Cs₃GdSb₂O₆ (P3̄m1), H interstitial by ML-hybrid DFT (HSE06) (remark: further charges may be stable) -> (0/-1) CTL above the VBM 2.75 eV
FeRhAl2 (Fm-3m), (110) surface by ML-DFT (r2SCAN) -> work function 4.72 eV
Na(110)/Hg₂GeSe₄(001) by ML-r2SCAN+rVV10 with HSE06 band edges (remark: this method failed a lab check) -> n-SBH -0.19 eV
amorphous Si90Al10 oxynitride with 37% N by ML-DFT (r2SCAN) (remark: a learned potential made the glass) -> estimated gap with tail states 3.77 eV
amorphous tin gallium hafnium indium oxide (Sn₀.₅₇Ga₀.₂₅Hf₀.₁₂In₀.₀₆O₁.₈₄₅) by ML-DFT (r2SCAN) (remark: a learned potential made the glass) -> static relative permittivity 14.5
Mg (Fm-3m), dilute Pd solute by ML-DFT (r2SCAN) -> solution energy referenced to the solute's elemental chemical potential -1.32 eV
2L-Nb₃SiTe₆ by ML-r2SCAN+rVV10 (remark: this method failed a lab check) -> ideal work of separation 0.360 J m⁻²
Cmcm ScGe(111) on Fm-3m TaC(100) by ML-r2SCAN+rVV10 (remark: this method failed a lab check) -> work of separation W_sep 1.82 J m⁻²
BiOF(001)/CuGaO₂(011̄2) by ML-r2SCAN+rVV10 (remark: this method failed a lab check) -> work of separation W_sep 0.75 J m⁻²
Y₂Te₃ (yttrium sesquitelluride) (R3̄m) by ML-r2SCAN+D4 -> compression modulus 23.0 GPa
Au₅Ga₂Sb₂ (P1̄) by ML-DFT (r2SCAN) -> bare plasma frequency ωpl 5.03 eV
Mo2PdCu3Al2 (P-4m2) by ML-DFT (r2SCAN) -> shear modulus 71 GPa
ScGa₃N₄ (Pmc2₁), neutral vacancy on the N sublattice, N-rich limit by ML-DFT (r2SCAN) -> formation energy 3.52 eV
Pnma NiSi(111) on P63mc AlN(10-10), fit 2 by ML-r2SCAN+rVV10 (remark: this method failed a lab check) -> work of separation W_sep 2.52 J m⁻²
La₁₂In₂Ag₅Au₅ (I4mm) by ML-DFT (r2SCAN) -> bare plasma frequency ωpl 2.49 eV
HoAu₂Si₂ (I4/mmm) by ML-DFT (r2SCAN) -> compression modulus 128 GPa
La₄Ni₂Al₅ (P2/m) by ML-DFT (r2SCAN) -> heat of formation -0.36 eV per atom
(211) Mg₇In surface (Fm3̄m) by ML-DFT (r2SCAN) -> surface formation energy 0.73 J m⁻²
La₂TaNbC₄ (P2/m) by ML-hybrid DFT (HSE06) -> estimated energy band gap 0.00 eV
LaSe/CdSe(0001) by ML-DFT (r2SCAN) -> energy per unit interface area -0.57 J m⁻²
B (Pnnm), interstitial H by ML-r2SCAN with HSE06 band edges (remark: further charges may be stable) -> (+1/0) CTL above the VBM 2.19 eV
2L-LiAuBr₄ by ML-r2SCAN+rVV10 (remark: this method failed a lab check) -> ideal work of separation 0.226 J m⁻²
Pt₃Sn/O-terminated diamond(110) by ML-r2SCAN with HSE06 band edges (remark: this method failed a lab check) -> n-SBH 3.12 eV
(101̄4) MgHfN₂ surface (R3̄m) by ML-DFT (PBEsol) -> surface formation energy 1.37 J m⁻²